Neural-network predictions for materials that may not exist.

With ML-r2SCAN+rVV10, we obtain for amorphous W$_{15.9}$Al$_{7.9}$Hf$_{5.6}$O$_{70.6}$ (remark: a learned potential made the glass) a mass density ρ$_{m}$ of 5.6 g/cm^3.
With ML-r2SCAN, over all directions, we obtain for SrCsOF (F$\bar{4}$3m, no. 216) a conduction-band effective mass of 0.4 m₀.
With ML-r2SCAN+rVV10, we obtain for VZr$_{2}$B$_{6}$ (I4$_{1}$/amd, no. 141) a predicted bandgap of 0.0 eV.
With ML-DFT (r2SCAN), we obtain for VZr on amorphous HfO2 with 2 O/nm² between them (remark: a learned potential made the glass) an unrelaxed W$_{sep}$ of 3.7 J/m^2.
Calculations on the In$_{0.1875}$Al$_{0.1875}$Ga$_{0.625}$As$_{0.3125}$Sb$_{0.6875}$/AlSb interface, pseudomorphic on GaSb(001) with ML-HSE06 with spin–orbit coupling (remark: this method failed a lab check) yield a CBM of the second layer relative to the first layer of 0.6 eV.
Calculations on TiSc$_{2}$O$_{3}$ (I4/mmm, no. 139) with ML-r2SCAN, quasi-harmonic to first order yield a mean linear thermal expansion coefficient at room temperature from r2SCAN of 8 ×10⁻⁶ K⁻¹.
With ML-r2SCAN+U and HSE06, we obtain for CoSr$_{2}$Ge$_{2}$O$_{7}$ (P$\bar{4}$2$_{1}$m, no. 113) a static dielectric constant of 9.
With ML-DFT (r2SCAN), we obtain for amorphous Ni74Cr17Zr9 (remark: a learned potential made the glass) a per-atom formation energy of 0.0 eV atom⁻¹.
With an ML model of the study of adsorption in HSE06 (starting from r2SCAN's structures), we obtain for a (30$\bar{3}$1) slab of TeY$_{6}$Ru$_{4}$ (P$\bar{6}$m2, no. 187) a CO adsorption energy (HSE06) of -2.7 eV.
With ML-DFT (r2SCAN), we obtain for Eu2ScSbO6 (Fm-3m, #225) (remark: without LO-TO splitting) a maximum zone-center phonon frequency (no LO-TO splitting) of 742 cm^-1.
With ML-HSE06 with spin–orbit coupling, we obtain for the In$_{0.75}$Al$_{0.1875}$Ga$_{0.0625}$As$_{0.75}$Sb$_{0.25}$/In$_{0.5}$Al$_{0.5}$As$_{0.25}$Sb$_{0.75}$ interface, pseudomorphic on In$_{0.5}$Al$_{0.5}$As$_{0.25}$Sb$_{0.75}$(001) (remark: this method failed a lab check) a CBM of the second layer relative to the first layer of 0.7 eV.
With ML-DFT (r2SCAN), we obtain for the interchange of one Sb atom and one Sr atom in Sr$_{6}$Sb$_{2}$O$_{11}$ (P1, no. 1) (charge: 0) an energy required to interchange two atoms on nearby lattice sites of 3.2 eV.